Compound & Symmetry & System & Theory & Result \\
\hline
AuNiAgF6 & P-31c & - & ML-r²SCAN with spin–orbit coupling & valence-band spin-splitting constant 0.0000 eV Å \\
YSrHS2Se & Pc & calculated at 300 K & ML-r²SCAN+rVV10 & median phonon mean free path for heat conduction 15.9 nm \\
CeFeSn3 & I4mm & - & ML-r2SCAN & λ × ρ_0 29.3 ×10⁻¹⁶ Ω m² \\
Sm4SiSnTe5O5 & Pm & - & ML-r2SCAN & frequency of the highest longitudinal optical (LO) mode at the Γ point 800 cm^-1 \\
Te3MgO & Cmcm & - & ML-r2SCAN & mean sound speed 1.92 km s⁻¹ \\
SnIn3Sc4 & R-3m & - & ML-r2SCAN & L* (CIELAB colour) 77.9 \\
Mg8GeSi3O16 & P-4m2 & - & ML-r2SCAN & specific heat at constant volume at 298 K 0.783 J/g·K \\
MgKBO3 & P2_13 & - & ML-r2SCAN & average phonon frequency ⟨ω⟩ 469 cm^-1 \\
Pd2La2Ge & C2/c & - & ML-r2SCAN & energy of the lowest plasmon mode 12.2 eV \\
In5Pd2Mg5 & C2/m & - & ML-r2SCAN & DOS at E_F 0.321 per eV per atom \\
InCrMnSe4 & Cm & - & ML-r2SCAN & vibrational free energy at 298 K -35 meV/atom \\
Hf4AsN2 & Cmcm & - & ML-r2SCAN & Young's modulus of elasticity 254 GPa \\